Compound	Space group	System	Method	Remark	Formation energy (E_F = E_g/2) [eV]
ordered BeGeAs₀.₅P₁.₅	#5	As_P, under the most favorable growth conditions for the defect	ML-r2SCAN with HSE06 band edges	further charges may be stable	0.04
SrMg₂Bi₂ intermetallic	#164	Sc_Mg, under the most favorable growth conditions for the defect	ML-r2SCAN+rVV10 with HSE06 band edges	further charges may be stable	0.56
AgHg₂GaS₄ (silver mercury gallium sulfide)	#121	Mg_Ga, under the most favorable growth conditions for the defect	ML-r2SCAN with HSE06 band edges	further charges may be stable	0.68
InP (indium phosphide)	#186	Hᵢ, under the most favorable growth conditions for the defect	ML-r2SCAN+rVV10 with HSE06 band edges	further charges may be stable	1.72
Cu3In2Ga3P2S6	C2/m	S vacancy, in the growth that favours it most	ML-r2SCAN with HSE06 band edges	further charges may be stable	1.34
KNaTe (potassium sodium telluride)	#62	Hᵢ, under the most favorable growth conditions for the defect	ML-r2SCAN+rVV10 with HSE06 band edges	further charges may be stable	1.98
CuMg2BSe4	F222	Cu on Mg's site, in the growth that favours it most	ML-r2SCAN with HSE06 band edges	further charges may be stable	-0.18
ZnTiO₃ (zinc titanium oxide)	#148	Cl_O, under the most favorable growth conditions for the defect	ML-r2SCAN with HSE06 band edges	further charges may be stable	1.09